Ca2As (space group I4/mmm), (112) slab / ML-r²SCAN+rVV10 / work function: 2.57 eV
Mn4ZnSnRu6Se16 (space group P63/mmc), (10-12) slab / ML-r2SCAN / work function: 4.93 eV
V13Ga3B2C5 (space group C2/m), (101) slab / ML-r²SCAN+rVV10 / work function: 4.37 eV
Nd3NbCr2B12 (space group C2/m), (223) slab / ML-r2SCAN / work function: 3.65 eV
Ge3Bi4Sb2 (space group P-1), (110) slab / ML-r²SCAN+rVV10 / work function: 4.17 eV
HfIn4Si2C2 (space group P3m1), (01-11) slab / ML-PBEsol / work function: 4.14 eV
Co3B2 (space group P-1), (010) surface / ML-r2SCAN / work function: 4.74 eV
In3TlMgO2 (space group R-3m), (0001) surface / ML-r²SCAN+rVV10 / work function: 3.93 eV